Machine-learning estimates, not calculations

Crystal  Functional  Interfacial work of separation [J/m2]
hexagonal La(0001)/cubic SrHg(110) junction  ML-predicted r²SCAN+rVV10  1.48
C15 YRh₂(110)/tetragonal Sn(101) junction  ML-predicted r²SCAN+rVV10  3.12
Im-3m Na(110) on P6/mmm YbSi2(11-20)  ML-predicted r²SCAN+rVV10  0.93
monoclinic ScNbO₄(010)/monoclinic MgWO₄(010) junction  ML-predicted r²SCAN+rVV10  1.76
Pm-3m YbIn(100) on P42/mnm TaO2(110)  ML-predicted r²SCAN+rVV10  2.07
hexagonal NiAs(101̄1)/tetragonal Zr₅Te₄(100) junction  ML-predicted r²SCAN+rVV10  1.14
tetragonal PdHg(101)/cubic Pd₁₆S₇(110) junction  ML-predicted r²SCAN+rVV10  2.2
hcp Os(101̄0)/hexagonal Hf₂S(0001) junction  ML-predicted r²SCAN+rVV10  5.57